Approximate values from a learned model (not calculations).

When the BeAu/Ge(110) contact is calculated with ML-DFT-r2SCAN, the interface energy is 0.81 J/m². We ran an ML model of a dielectric-dependent hybrid+SOC on an YScO3/CaHfO3 heterostructure, pseudomorphic on SrTiO3(001) (remark: this method failed a lab check) and found that its electron barrier from the first layer into the second is -0.55 eV.